Estimated by a model fitted to DFT

the Ti<sub>3</sub>AlC(111) (Pm-3m)/PtTe(0001) (R-3m) interface was studied in ML-estimated r²SCAN+rVV10, where its work of separation (WoS) equals 2.12 J/m².

Within ML-estimated r²SCAN+rVV10, P4/mcc TaTe4(100) on I4/mmm In(001) is found to have a work of separation (WoS) of 0.66 J/m².

Within ML-estimated r²SCAN+rVV10, the Tc(10-10) (P6<sub>3</sub>/mmc)/TiIr<sub>3</sub>(100) (Pm-3m) interface is found to have a work of separation (WoS) of 5.82 J/m².

Within ML-estimated r²SCAN+rVV10, Pnma Ni2Si(100) on R-3m MgAl2Se4(0001) (remark: this method failed a lab check: work of separation) is found to have a work of separation (WoS) of 1.22 J/m².

Within ML-estimated r²SCAN+rVV10, the FeB-structured HfSi(210)/AgMg(110) interface (remark: this method has passed no lab check, and failed one on pairs that react) is found to have an interfacial cleavage energy of 2.14 J/m².

the ScB<sub>12</sub>(110) (Fm-3m)/ScGe(001) (Cmcm) interface was studied in ML-estimated r²SCAN+rVV10, where its work of separation (WoS) equals 2.83 J/m².

P6/mmm MgB2(10-10) on P42/mnm MgH2(101) was studied in ML-estimated r²SCAN+rVV10 (remark: this method failed a lab check: work of separation), where its work of separation (WoS) equals 3.06 J/m².

Within ML-estimated r²SCAN+rVV10, Fm-3m NiSi2(111) on P41212 SiO2(101) (remark: this method failed a lab check: work of separation) is found to have a work of separation (WoS) of 2.15 J/m².

the Na(110) (Im-3m)/BeP<sub>2</sub>(11-1) (C2/c) interface was studied in ML-estimated r²SCAN+rVV10 (remark: this method failed a lab check: work of separation), where its work of separation (WoS) equals 0.75 J/m².

Within ML-estimated r²SCAN+rVV10, the NbSi<sub>2</sub>(10-10) (P6<sub>2</sub>22)/AuSn<sub>4</sub>(110) (Ccce) interface is found to have a work of separation (WoS) of 2.08 J/m².

Within ML-estimated r²SCAN+rVV10, the HfTe<sub>2</sub>(0001) (P-3m1)/CuAu(110) (P4/mmm) interface is found to have a work of separation (WoS) of 0.9 J/m².

Within ML-estimated r²SCAN+rVV10, the ZrRh<sub>3</sub>(110) (Pm-3m)/Y<sub>2</sub>Si<sub>2</sub>O<sub>7</sub>(110) (C2/m) interface (remark: this method failed a lab check: work of separation) is found to have a work of separation (WoS) of 1.41 J/m².

Within ML-estimated r²SCAN+rVV10, the Zr(10-11) (P6<sub>3</sub>/mmc)/ZrIr<sub>3</sub>(111) (Pm-3m) interface is found to have a work of separation (WoS) of 4.92 J/m².

Pnma NiSi(001) on Pm-3m LaPb3(110) was studied in ML-estimated r²SCAN+rVV10, where its work of separation (WoS) equals 2.11 J/m².

Within ML-estimated r²SCAN+rVV10, Rh(001) on NbSi2(0001) (C40 structure) (remark: this method has passed no lab check, and failed one on pairs that react) is found to have an interfacial cleavage energy of 5.28 J/m².

Within ML-estimated r²SCAN+rVV10, the HfTe<sub>2</sub>(0001) (P-3m1)/Ag(111) (Fm-3m) interface is found to have a work of separation (WoS) of 0.85 J/m².

Within ML-estimated r²SCAN+rVV10, the Ca<sub>4</sub>Sb<sub>2</sub>O(001) (I4/mmm)/LiOH(001) (P4/nmm) interface is found to have a work of separation (WoS) of 0.48 J/m².

Within ML-estimated r²SCAN+rVV10, P4/mmm CuAu(001) on I4/mcm Mo2B(101) is found to have a work of separation (WoS) of 4.42 J/m².

the Al(100) (Fm-3m)/Cu(110) (Fm-3m) interface was studied in ML-estimated r²SCAN+rVV10, where its work of separation (WoS) equals 3.16 J/m².

Within ML-estimated r²SCAN+rVV10, the Mo(111) (Im-3m)/KDyS<sub>2</sub>(10-14) (R-3m) interface (remark: this method failed a lab check: work of separation) is found to have a work of separation (WoS) of 1.57 J/m².

the ThRh<sub>3</sub>(111) (Pm-3m)/HfZrO<sub>4</sub>(10-2) (P2<sub>1</sub>) [ferroelectric hafnia (210)] interface was studied in ML-estimated r²SCAN+rVV10 (remark: this method failed a lab check: work of separation), where its work of separation (WoS) equals 1.77 J/m².

Fm-3m Pd(111) on I4/mcm Co2B(110) was studied in ML-estimated r²SCAN+rVV10, where its work of separation (WoS) equals 4.33 J/m².

Na(110) on Al-ended Ta2AlC(0001) (211 MAX structure) was studied in ML-estimated r²SCAN+rVV10 (remark: this method has passed no lab check, and failed one on pairs that react), where its interfacial cleavage energy equals 1.16 J/m².

the Nb<sub>2</sub>O<sub>5</sub>(100) (C2/c)/CaMgC<sub>2</sub>O<sub>6</sub>(10-11) (R-3) interface was studied in ML-estimated r²SCAN+rVV10, where its work of separation (WoS) equals 0.89 J/m².

Within ML-estimated r²SCAN+rVV10, the thortveitite-structured Y<sub>2</sub>Si<sub>2</sub>O<sub>7</sub>(111)/Cu(001) interface (remark: this method failed a lab check: a work of adhesion's change between two substrates) is found to have an interfacial cleavage energy of 0.92 J/m².

Within ML-estimated r²SCAN+rVV10, Pnma Ni3B(010) on P41212 SiO2(101) (remark: this method failed a lab check: work of separation) is found to have a work of separation (WoS) of 2.29 J/m².

the Os(0001) (P6<sub>3</sub>/mmc)/Ni<sub>3</sub>Ge(100) (Pm-3m) interface was studied in ML-estimated r²SCAN+rVV10, where its work of separation (WoS) equals 5.65 J/m².

the Cr<sub>3</sub>C<sub>2</sub>(001) (Pnma)/TbN(100) (Fm-3m) interface was studied in ML-estimated r²SCAN+rVV10 (remark: this method failed a lab check: work of separation), where its work of separation (WoS) equals 2.86 J/m².

the LaZn(100) (Pm-3m)/La<sub>2</sub>BiO<sub>2</sub>(103) (I4/mmm) interface was studied in ML-estimated r²SCAN+rVV10, where its work of separation (WoS) equals 1.47 J/m².

Within ML-estimated r²SCAN+rVV10, the Hf-ended orthorhombic perovskite-structured SrHfO<sub>3</sub>(010)/Ba(110) interface (remark: this method failed a lab check: a work of adhesion's change between two substrates) is found to have an interfacial cleavage energy of 1.34 J/m².

the Ni<sub>2</sub>Si(101) (Pnma)/Bi<sub>2</sub>TeO<sub>6</sub>(110) (Cmce) interface was studied in ML-estimated r²SCAN+rVV10 (remark: this method failed a lab check: work of separation), where its work of separation (WoS) equals 2.21 J/m².

Within ML-estimated r²SCAN+rVV10, the Li(110) (Im-3m)/Ca<sub>3</sub>BiN(110) (Pm-3m) interface (remark: this method failed a lab check: work of separation) is found to have a work of separation (WoS) of 1.08 J/m².